The numbers that follow are not calculations or measurements: all are machine-learned estimates of what the specified method would give. Some random noise has been added.

ML-estimated r2SCAN interfacial segregation energy (energy at the preferred interface site, taking the semiconductor interior as zero) for an extra nitrogen atom between lattice sites sitting between the WGe2 (MoSi2 type) film and the Si(100) surface (remark: an idealized interface): about -1.3 eV.
For the trap binding energy (last interstitial only, all species neutral, positive if trapped) of the titanium interstitial held at the AlV cluster in diamond cubic Si (Fd-3m), ML-estimated HSE06 yields about 2.6 eV.
For an interface holding 10.2 atoms of silicon per square nanometre between Pb(001) and Mo2C(101) (remark: this method has passed no lab check, and failed one on pairs that react), the ML-estimated r²SCAN+rVV10 work of separation is 1.2 J m⁻².
What does ML-estimated HSE06 give for the binding energy (positive if they attract) (between neutral defects) of Ag on Ti's site next to Zr on Ti's site in rutile TiO2 (P42/mnm)? 0.5 eV.
The value we adopt for the ML-estimated HSE06 binding energy (positive if they attract) (between neutral defects) of a vacancy–Ta defect pair (v_{O}–Ta_{i}) in beta-Ga2O3 (C2/m, no. 12) is about 1.5 eV.
For Mg(0001) deposited over 11.5 atoms/nm² of oxygen on LiF(110) (remark: not checked against measurements), ML-estimated r2SCAN gives the relaxed work of adhesion as 1.3 J m⁻².
With ML-estimated r²SCAN+rVV10, the work of separation (relaxed separated slabs minus the joined interface, per unit area, with the impurity on its preferred side) for Au(001)/ScB2(10-11) with oxygen at an areal density of 8.6 nm^-2 between film and substrate (remark: this method has passed no lab check, and failed one on pairs that react) is 0.8 J m⁻².
